This document contains no calculations or measurements, only machine-learned estimates of what each named method would give. Some random noise has been added.

For one Pd atom in an interstitial position adjacent to the O interstitial in CaF2, the ML-predicted HSE06 defect binding energy (pair and separate parts all uncharged, positive means bound) is about 5.5 eV.
The ML-predicted r2SCAN value of the solute segregation energy (energy with the dopant at its preferred interface site less that with it in the semiconductor) for a single Nb interstitial at the junction of Nb3Ge and Ge(110) (remark: an idealized interface) is about -3.50 eV.
[ML-predicted HSE06] The total binding energy (neutral cluster relative to all its separate neutral parts, positive if bound) for a vacant site bordered by one Mg and three Bi in substitutional positions in Si is 7.12 eV.
The pair binding strength (energy by which the neutral pair lies below its separate neutral constituents) that ML-predicted HSE06 assigns to the Na_i defect directly beside the Na interstitial in 3C-SiC is about 1.6 eV.
ML-predicted HSE06 attachment energy (one extra neutral interstitial joining a neutral cluster, positive if bound) for S at an interstitial site attached to a vacant site bordered by three Sb in substitutional positions in silicon: about 2.0 eV.
Note that the ML-predicted r2SCAN segregation energy per dopant atom for a substitutional N atom placed at the CoSi (FeSi type)-on-Ge(001) interface (remark: an idealized interface) is -2.3 eV.
For a vacancy whose nearest neighbours include three Be and one Te in Si (Fd-3m), the total neutral-cluster binding energy at the ML-predicted HSE06 level of theory is about 7.8 eV.
For a system consisting of one S atom in an interstitial position captured by a single Y vacancy in Y2O3, the ML-predicted HSE06 binding energy (neutral pair relative to its separate neutral parts, positive if bound) is about 5.6 eV.
For the 1NN complex of the As_Se substitutional defect with an extra Cl atom on the monolayer in monolayer WSe2, the association energy (energy released on pairing, with all species neutral) expected from ML-predicted HSE06 is 1.67 eV.
Note that the ML-predicted r2SCAN relaxed film-substrate work of separation for molybdenum disilicide-type MoSi2(001) covered first with 0.40 ML of B and then with NiAl(110) (remark: not checked against measurements) is 2.47 J/m2.
ML-predicted HSE06 | a pair of adjacent defects in fluorite CaF2 comprising C occupying one F site and the Ru interstitial (remark: all defects neutral) | defect-pair binding energy | 7.5 eV
